Estimated by a model fitted to DFT

Calculations on Pd7Se2 (10-1) (P21/c) deposited on MgS (100) (Fm-3m) with surrogate r2SCAN+rVV10 (remark: this method failed a lab check: work of separation) yield a work of interfacial separation of 1.05 J/m2.
Calculations on F-43m NiMnSb(100) on I4/mmm HfH2(101) with surrogate r2SCAN+rVV10 yield a work of interfacial separation of 2.59 J/m2.
Calculations on Nb5B6 (010) (Cmmm) deposited on Nb3B2 (110) (P4/mbm) with surrogate r2SCAN+rVV10 yield a work of interfacial separation of 4.7 J/m2.
With surrogate r2SCAN+rVV10, we obtain for Ti3InN (110) (Pm-3m) deposited on PdHg (101) (P4/mmm) a work of interfacial separation of 3.32 J/m2.
Calculations on Fd-3m TiW(100) [bcc (100)] on Pm-3m Ca3SnO(100) with surrogate r2SCAN+rVV10 (remark: this method failed a lab check: work of separation) yield a work of interfacial separation of 1.16 J/m2.
With surrogate r2SCAN+rVV10, we obtain for CuAl2 (110) (I4/mcm) deposited on MnPt (001) (P4/mmm) a work of interfacial separation of 3.56 J/m2.
Calculations on Ag (001)/B-terminated ReB2 (0001) with surrogate r2SCAN+rVV10 (remark: this method has passed no lab check, and failed one on pairs that react) yield a work of separation (WoS) of 1.79 J/m2.
With surrogate r2SCAN+rVV10, we obtain for P-6m2 WC(10-10) on Fm-3m HgF2(111) (remark: this method failed a lab check: work of separation) a work of interfacial separation of 1.28 J/m2.
With surrogate r2SCAN+rVV10, we obtain for P-3m1 Sb2Te(0001) on P43212 ZnP2(001) (remark: this method failed a lab check: work of separation) a work of interfacial separation of 0.4 J/m2.
Calculations on TaRuSb (110) (F-43m) deposited on Ca4P2O (001) (I4/mmm) with surrogate r2SCAN+rVV10 yield a work of interfacial separation of 1.35 J/m2.
With surrogate r2SCAN+rVV10, we obtain for Pm-3m FeNi3(110) on Pmmn Cu3Al(100) a work of interfacial separation of 3.48 J/m2.
Calculations on LiGa (111) (Fd-3m) deposited on Pa (110) (I4/mmm) with surrogate r2SCAN+rVV10 yield a work of interfacial separation of 2.11 J/m2.
With surrogate r2SCAN+rVV10, we obtain for TbHg (100) (Pm-3m) deposited on Ti3InN (100) (Pm-3m) a work of interfacial separation of 2.71 J/m2.
Calculations on CoPt (101) (P4/mmm) deposited on ZrTe (10-10) (P-6m2) with surrogate r2SCAN+rVV10 yield a work of interfacial separation of 1.43 J/m2.
With surrogate r2SCAN+rVV10, we obtain for LuIr2 (110) (Fd-3m) deposited on IrF3 (01-12) (R-3c) (remark: this method failed a lab check: work of separation) a work of interfacial separation of 2.82 J/m2.
Calculations on Ra (100) (Im-3m) deposited on PdAs2 (100) (Pa-3) with surrogate r2SCAN+rVV10 yield a work of interfacial separation of 1.81 J/m2.
With surrogate r2SCAN+rVV10, we obtain for V (110)/Mo2C (101) (remark: this method has passed no lab check, and failed one on pairs that react) a work of separation (WoS) of 5.13 J/m2.
Calculations on FeSi (110) (P213) deposited on PbSe (100) (Fm-3m) with surrogate r2SCAN+rVV10 yield a work of interfacial separation of 1.15 J/m2.
Calculations on Re (0001) (P63/mmc) deposited on PbSb2O6 (10-11) (P-31m) with surrogate r2SCAN+rVV10 (remark: this method failed a lab check: work of separation) yield a work of interfacial separation of 2.16 J/m2.
With surrogate r2SCAN+rVV10, we obtain for Mo3Si (100) (Pm-3n) deposited on LiZnN (100) (F-43m) (remark: this method failed a lab check: work of separation) a work of interfacial separation of 3.38 J/m2.
Calculations on Pd2Si (0001) (P-62m) deposited on Li3N (11-20) (P6/mmm) with surrogate r2SCAN+rVV10 (remark: this method failed a lab check: work of separation) yield a work of interfacial separation of 2.26 J/m2.
Calculations on ZrMo2 (110) (Fd-3m) deposited on LaTaO4 (100) (P21/c) with surrogate r2SCAN+rVV10 (remark: this method failed a lab check: work of separation) yield a work of interfacial separation of 2 J/m2.
Calculations on I4/mcm Fe2B(001) on Pnma SrCO3(101) with surrogate r2SCAN+rVV10 (remark: this method failed a lab check: work of separation) yield a work of interfacial separation of 0.68 J/m2.
Calculations on P63/mmc V2AlC(0001) on Pn-3m Cu2O(111) with surrogate r2SCAN+rVV10 (remark: this method failed a lab check: work of separation) yield a work of interfacial separation of 3.91 J/m2.